Within ML-r²SCAN shifted to the HSE06 gap, IrPbF4 (I4/mcm, #140) is found to have a refractive index at 589 nm (across c) of 2.04.

NiMg2F6 (P4_2/mnm, #136) was studied in ML-r²SCAN+U shifted to the HSE06 gap, where its refractive index at 589 nm (across c) equals 1.43.